Surrogate-model predictions

1. hexagonal PtSb(101̄0)/tetragonal AlInP₂(001) [zincblende (100)] junction: estimated r2SCAN+rVV10 (remark: this method failed a lab check: work of separation) work per unit area to separate the interface into two free surfaces 1.27 J m-2
2. hexagonal V₂AlC(101̄0)/trigonal BaMg₂As₂(0001) junction: estimated r2SCAN+rVV10 (remark: this method failed a lab check: work of separation) work per unit area to separate the interface into two free surfaces 0.91 J m-2